# Surrogate-model predictions for real and hypothetical materials (not calculations)

ML-r²SCAN+rVV10 run on AlBa4AsSe4 (#85) finished: predicted direct band gap = 1.7 eV
ML-r2SCAN run on W2Pd2Mo5Cr2 (#19) finished: unscreened Drude plasma frequency ħω_p = 3.1 eV